{"compound": "IrTa/a-Al2O3 interface", "method": "ML-r²SCAN", "remark": "a learned potential made the glass; this method failed a lab check", "effective work function [eV]": 4.09}